Machine-learning estimates, not calculations

Within surrogate DFT-HSE06, the complex formed by a gallium vacancy defect and a selenium substitutional on phosphorus in 3C-GaP is found to have a complex binding energy for (Se_{P}–Vac_{Ga})⁰ formed from Se_{P}¹⁺ + Vac_{Ga}¹⁻ (energy cost of separating the pair) of 1.12 eV.
The complex formed by the zinc self-interstitial and a bromine substitutional on oxygen in zincite (ZnO) was studied in estimated DFT-HSE06, where its complex binding energy for (Br_{O}–Znᵢ)¹⁺ formed from Br_{O}¹⁺ + Znᵢ²⁺ + 2 e⁻ (energy cost of separating the pair) equals -0.61 eV.
The complex formed by an interstitial nickel atom and an aluminum substitutional on zirconium in baddeleyite (ZrO₂) was studied in estimated DFT-HSE06 (remark: shallow levels aren't counted), where its (2+/3+) triple donor level above the valence band equals 0.52 eV.
Within surrogate DFT-HSE06, the complex formed by a zirconium substitutional on germanium and a tungsten substitutional on germanium in quartz-type GeO₂ (remark: shallow levels aren't counted) is found to have a (1+/2+) double donor level above the valence band of 2.87 eV.